crystal	symmetry	case	theory	remark	result
MoSi2N4 monolayer/Os(0001)	-	-	ML-r2SCAN+rVV10 with HSE06 band edges	this method failed a lab check	electron injection barrier 1.0 eV
Au8GaGe2	P2/m	-	ML-r²SCAN	-	shear modulus of elasticity 15 GPa
SrLaIrO6	Immm	-	ML-r2SCAN+U	-	average electron effective mass 4 mₑ
AlCrO4F	P212121	at 300 K	ML-r2SCAN+rVV10	-	lattice thermal conductivity without isotope scattering 5 W/(m·K)
Ba2Cu3O5	Cmmm	neutral V_Cu defect, Cu-rich limit	ML-r²SCAN	-	energy of formation 1.6 eV
Mn2Zn3Hg4Te9	P4/mmm	temperature: 300	ML-r2SCAN+rVV10	-	κ_L (avg., isotopically pure, 300 K, r2SCAN-BTE) 0.8 W/(m·K)
amorphous Ga10Ge8Se60Te22	-	-	ML-r2SCAN+D3	a learned potential made the glass	formation energy -0.1 eV/atom
Pb2MgO3	Pnma	interstitial O, in the growth that favours it most	ML-r2SCAN with HSE06 band edges	further charges may be stable	midgap formation energy 1.2 eV
Cd3C	R-3m	-	ML-r²SCAN	-	formation energy from the elements 0.1 eV/atom
bcc Ta	-	dilute Y solute	ML-r²SCAN	-	solution energy E_sol (elemental solute reference) 2.1 eV
VPbAu	C2/c	-	ML-r²SCAN	-	bulk modulus K 72 GPa
Nb3In on GaN(10-10)	-	-	ML-r2SCAN with HSE06 band edges	this method failed a lab check	electron injection barrier 0.9 eV
PrPdIn4	Cmcm	-	ML-r2SCAN+rVV10	-	bulk modulus K 76 GPa
NiB(010)/LiBr(100) interface	-	-	ML-r2SCAN+rVV10 with HSE06 band edges	this method failed a lab check	electron injection barrier 3.4 eV
Rb16W7O29	R-3m	-	ML-r²SCAN	-	bulk modulus K 23 GPa
Al2Zn2CrCoAu2	C2/m	-	ML-PBEsol	-	shear modulus of elasticity 49 GPa
La2PdCuSi4	Amm2	-	ML-r²SCAN	-	bulk modulus K 106 GPa
amorphous Si79La21 oxide	-	-	ML-r²SCAN	a learned potential made the glass	DC dielectric constant 7.3
Sc5Ga4	P63/mcm	(10-10) surface	ML-BEEF-vdW, on RPBE's structures	-	N adsorption energy (BEEF-vdW) -2.8 eV
Nb3BrS8 (2L)	-	-	ML-r2SCAN+rVV10	this method failed a lab check	reversible work of separation per unit interface area 0.29 J/m2
NaF3	R-3c	temp. 300 K	ML-r²SCAN	-	lattice thermal conductivity without isotope scattering 2.2 W/(m·K)
CoCr2Se4	Fd-3m	-	ML-r2SCAN+rVV10	-	formation energy from the elements -0.7 eV/atom
film of rhombohedral InSe(0001) on SmSI(0001)	-	-	ML-r2SCAN+rVV10	this method failed a lab check	work of separation (WoS) 0.2 J/m2
amorphous Co82Al18 oxide	-	-	ML-r²SCAN	a learned potential made the glass	DC dielectric constant 12
Ba2Au3Al4Ge	P-4m2	-	ML-r²SCAN	-	formation energy from the elements -0.6 eV/atom
Y12Ir5Sc	Immm	-	ML-r²SCAN	-	formation energy from the elements -0.6 eV/atom
amorphous Si18.6Ti9.8Y6.7O61N3.9	-	-	ML-r²SCAN	a learned potential made the glass	estimated band gap (tail states included) 2.8 eV
amorphous Si-Mg-O (cation ratio Si:Mg = 73:27)	-	-	an ML model of a learned potential	-	mass density ρ_m 2.4 g/cm^3
TlZnGeF7	R-3	-	ML-r²SCAN	without LO-TO splitting	highest-frequency Γ mode without LO–TO splitting 626 cm^-1
amorphous zirconium-nitrogen (9 at.% Zr and 91 at.% N)	-	-	ML-r²SCAN	a learned potential made the glass; the modulus is about 15% above a fully relaxed glass's	Young's modulus 50 GPa
LiZn2VMoO8	R3	-	ML-r²SCAN	-	bulk modulus K 42 GPa
La2Am3S10	R-3m	S vacancy migration, path: the easiest	ML-r2SCAN on a learned potential's paths	-	migration barrier 0.7 eV